{"formula": "ScAlO3(100)", "sg": "P4mm, #99", "case": "from the bulk band edges", "xc": "ML-r²SCAN", "VBM depth below vacuum [eV]": 5.92}
{"formula": "Pb5Co6O13F6", "sg": "P2_1/c, #14", "xc": "ML-HSE06", "high-frequency dielectric constant ε∞": 4.98}
{"formula": "Ga2FeGeO6(001)", "sg": "C2/c, #15", "case": "from the bulk band edges", "xc": "ML-r²SCAN", "VBM depth below vacuum [eV]": 5.23}
{"formula": "Pd host with K solute at T = 500 K", "xc": "ML-r²SCAN", "Gibbs free energy of grain boundary segregation [eV]": -0.99}